Properties predicted by machine learning for materials that may not exist

ML-r2SCAN+rVV10 predicts that TlInGe₂ClF₅ in C2/c has a compression modulus of 18.0 GPa.

ML-DFT (r2SCAN) predicts that Gd₂TeO₆ in P2₁2₁2₁ has a compression modulus of 135 GPa.

ML-DFT (r2SCAN) gives Hf₁₁Co₈Pt₂Rh₂ in P3̄m1 a compression modulus of 170 GPa.

ML-r2SCAN+rVV10 gives BaV₂F₁₂ in C2 a compression modulus of 21.1 GPa.

ML-r2SCAN+rVV10 gives GeMoAs₆Au in P6̄ a compression modulus of 74 GPa.

ML-DFT (r2SCAN) predicts that Sr₆HfCu₁₀O₁₆ in I4̄2d has a compression modulus of 114 GPa.

ML-r2SCAN+rVV10 predicts that ordered PdIn₀.₈Al₀.₂ in C2/m has a compression modulus of 133 GPa.

ML-r2SCAN+rVV10 predicts that Cu₃AlTe₄ in I4̄2m has a compression modulus of 62 GPa.

ML-DFT (r2SCAN) gives Sc3Ca2Al4 in C2/m a compression modulus of 56 GPa.

ML-DFT (r2SCAN) gives CrSc₂ in Pm a compression modulus of 61 GPa.

ML-r2SCAN+U predicts that BaScFe₂O₈ in P3m1 has a compression modulus of 70 GPa.

ML-DFT (r2SCAN) gives TiNbAl₂ in I4̄m2 a compression modulus of 135 GPa.

ML-DFT (r2SCAN) gives ZnInRu in P4/mmm a compression modulus of 131 GPa.

ML-DFT (r2SCAN) gives Li₅Mn₃Al₅Si₅Sb₂ in P4/mmm a compression modulus of 67 GPa.

ML-DFT (r2SCAN) predicts that TiWSi₂P₂ in I4/mcm has a compression modulus of 175 GPa.

ML-DFT (r2SCAN) gives Tb2Pt9Ge3 in C2/c a compression modulus of 184 GPa.